magnesium manganese oxide (Mg6Mn5O15) (#155) | ML-r2SCAN+U and HSE06 | electronic part of the relative permittivity (ε_el): 4.30
radium strontium iron phosphide (Ra2Sr4FeP5) (#193) | ML-r2SCAN and HSE06 | electronic part of the relative permittivity (ε_el): 7.67
IrMnNbO12Ti4 (#19) | ML-HSE06 | electronic part of the relative permittivity (ε_el): 6.10
EuLi3Nb2O12Ti2 (#201) | ML-HSE06 | electronic part of the relative permittivity (ε_el): 4.99
ordered Hg0.2Zn0.8Te (#8) | ML-HSE06 | electronic part of the relative permittivity (ε_el): 7.96
Ca3O6Se (#148) | ML-r2SCANh | electronic part of the relative permittivity (ε_el): 3.21
Al2Na3O12P3 (#230) | ML-r²SCAN | electronic part of the relative permittivity (ε_el): 2.63
F13P4Rb (#82) | ML-r²SCAN | electronic part of the relative permittivity (ε_el): 2.04
LiCdZn7GaSe8S2 (P2/m) | ML-r²SCAN | r2SCAN-calculated ε_inf: 5.96
K2CdCl4 (Cmmm) | ML-r²SCAN | r2SCAN-calculated ε_inf: 2.51
lithium copper thorium sulfide (Li2Cu2ThS4) (#12) | ML-r²SCAN | r2SCAN-calculated ε_inf: 6.27
Ca6Cl3Cu4F2Fe5O15 (#51) | ML-r2SCAN+U+rVV10 and HSE06 | electronic part of the relative permittivity (ε_el): 4.14
Na2Zn(SeO4)2·2H2O (#2) | ML-HSE06 | electronic part of the relative permittivity (ε_el): 2.63
Be2C2Si (#137) | ML-HSE06 | electronic part of the relative permittivity (ε_el): 7.04
CsZn4P3 (R-3m) | ML-r²SCAN | electronic part of the relative permittivity (ε_el): 9.5
NaTmO2 (P1) | ML-r²SCAN | r2SCAN-calculated ε_inf: 3.39
thulium titanium oxide (Tm2Ti2O7) (#227) | ML-r²SCAN | r2SCAN-calculated ε_inf: 5.41
As2La4Se3 (#71) | ML-HSE06 | electronic part of the relative permittivity (ε_el): 8.3
C17H19NO2 (#4) | ML-HSE06 | electronic part of the relative permittivity (ε_el): 2.72
As4Hg3O8 (#187) | ML-HSE06 | electronic part of the relative permittivity (ε_el): 4.24
ordered NaIn0.5Al0.5Te2 (#82) | ML-r²SCAN | r2SCAN-calculated ε_inf: 5.54
As3B4Na3S6 (#198) | ML-r²SCAN | electronic part of the relative permittivity (ε_el): 4.50
magnesium molybdenum oxide (MgMoO4) (#181) | ML-HSE06 | electronic part of the relative permittivity (ε_el): 2.58
lanthanum indium sulfide (LaInS3) (#14) | ML-r2SCANh | electronic part of the relative permittivity (ε_el): 6.20